La6Zn2O6Te2Se3 (Imm2), (010) surface | ML-r2SCAN | E_surf: 0.76 J/m^2
orthorhombic FeAl2(RhO4)2F·4H2O (#32) | ML-HSE06+D3 | estimated bandgap energy: 3.05 eV
amorphous Hf94Sr6 oxide | ML-r²SCAN with HSE06's shift (remark: a learned potential made the glass; this method failed a lab check) | estimated Tauc-plot optical bandgap: 5.49 eV
tetragonal CuRuFeMnMg2 (#99) | ML-r2SCAN | estimated bandgap energy: 0.00 eV
K2CuP4O12 (P21/c), (010) surface | ML-r2SCAN | E_surf: 0.35 J/m^2
a-Se-Te-Ge-Ga (28 at.% Te, 23 at.% Ge and 15 at.% Ga, balance Se) | an ML model of a learned potential | mass density: 4.88 g/cc
P42/mnm TiO2(100) on Fm-3m AcH2(111) | ML-r²SCAN+rVV10 (remark: this method failed a lab check) | work of interfacial separation: 1.82 J/m^2
PbSe (110)/NdSF (001) heterointerface | ML-r²SCAN+rVV10 with HSE06 band edges (remark: 4f levels left out) | valence band offset E_v(PbSe) − E_v(NdSF): 1.78 eV